Machine-learning estimates, not calculations

Calculations on an Im-3m Ta (110)/Pnnm FeAs2 (001) junction with ML-r2SCAN+rVV10 (remark: this method failed a lab check: work of separation) yield an interfacial work of separation of 3.91 J/m2.

Calculations on P213 PdGa(111) on Fm-3m ThO2(111) with ML-r2SCAN+rVV10 (remark: this method failed a lab check: work of separation) yield an interfacial work of separation of 1.13 J/m2.

With ML-r2SCAN+rVV10, we obtain for Im-3m Cs(110) on Cmcm Zr3AlN(021) an interfacial work of separation of 0.83 J/m2.

With ML-r2SCAN+rVV10, we obtain for Pnnm Pd2B(010) on Pm-3m CoAl(110) an interfacial work of separation of 3.27 J/m2.

With ML-r2SCAN+rVV10, we obtain for a P42/m PdS (001)/P42/mnm TiO2 (100) junction an interfacial work of separation of 0.52 J/m2.

Calculations on a P-3m1 PdTe2 (0001)/P6/mmm YbSi2 (10-11) junction with ML-r2SCAN+rVV10 yield an interfacial work of separation of 1 J/m2.

With ML-r2SCAN+rVV10, we obtain for a Fm-3m Rh (110)/Pm-3m KHgF3 (100) junction (remark: this method failed a lab check: work of separation) an interfacial work of separation of 2.3 J/m2.

With ML-r2SCAN+rVV10, we obtain for a R-3m PdCoO2 (0001)/Pmc21 ScAlN2 (100) [wurtzite (11-20)] junction (remark: this method failed a lab check: work of separation) an interfacial work of separation of 3.35 J/m2.

With ML-r2SCAN+rVV10, we obtain for P213 CoSi(100) on Fm-3m KH(100) (remark: this method failed a lab check: work of separation) an interfacial work of separation of 0.76 J/m2.

Calculations on an I4/mcm Mo5Si3 (101)/Pnma NaMgF3 (001) junction with ML-r2SCAN+rVV10 (remark: this method failed a lab check: work of separation) yield an interfacial work of separation of 0.77 J/m2.

Calculations on a Pm-3n Nb3Au (100)/I4/mmm MoSi2 (001) junction with ML-r2SCAN+rVV10 yield an interfacial work of separation of 4.02 J/m2.

With ML-r2SCAN+rVV10, we obtain for a Fd-3m Ge (110)/I4/mmm Ba2ZrO4 (001) junction an interfacial work of separation of 0.64 J/m2.

Calculations on a P4/mmm CoPt (001)/R-3c NdAlO3 (01-12) junction with ML-r2SCAN+rVV10 (remark: this method failed a lab check: work of separation) yield an interfacial work of separation of 2.06 J/m2.

With ML-r2SCAN+rVV10, we obtain for a Fd-3m MgCu2 (100)/Fm-3m LaSe (100) junction an interfacial work of separation of 1.4 J/m2.

Calculations on I41/a BaMoO4(001) on P4mm BaTiO3(100) with ML-r2SCAN+rVV10 yield an interfacial work of separation of 1.18 J/m2.

With ML-r2SCAN+rVV10, we obtain for a Fd-3m YPt2 (110)/Pa-3 CoS2 (100) junction an interfacial work of separation of 2.27 J/m2.

With ML-r2SCAN+rVV10, we obtain for a Pmmn Cu3Sn (021)/P6/mmm LaGa2 (0001) junction an interfacial work of separation of 2.36 J/m2.

Calculations on Fm-3m Cu(110) on Fm-3m Ca(100) with ML-r2SCAN+rVV10 yield an interfacial work of separation of 2.28 J/m2.

Calculations on Pbcn Mo2C(010) on Cmcm NbB(001) with ML-r2SCAN+rVV10 yield an interfacial work of separation of 4.68 J/m2.

Calculations on a P-3m1 Ag2F (10-10)/P6/mmm YSi2 (11-20) junction with ML-r2SCAN+rVV10 yield an interfacial work of separation of 1.66 J/m2.

With ML-r2SCAN+rVV10, we obtain for a F-43m GaN (111)A/R-3m AgScO2 (0001) junction an interfacial work of separation of 1.84 J/m2.

Calculations on a Fm-3m Co2FeAl (100)/Fm-3m K2SiF6 (111) junction with ML-r2SCAN+rVV10 (remark: this method failed a lab check: work of separation) yield an interfacial work of separation of 0.26 J/m2.

Calculations on P63/mcm Y5Si3(10-10) on F-43m InAs(110) with ML-r2SCAN+rVV10 (remark: this method failed a lab check: work of separation) yield an interfacial work of separation of 1.94 J/m2.

Calculations on P4/mbm Hf3Si2(111) on Cmcm CaAg(010) with ML-r2SCAN+rVV10 yield an interfacial work of separation of 1.8 J/m2.